Surrogate-model predictions

Within estimated r2SCAN+rVV10, orthorhombic SrN6 (001) on an orthorhombic BaPdS2 (110) substrate is found to have an interfacial work of separation of 0.4 J/m^2.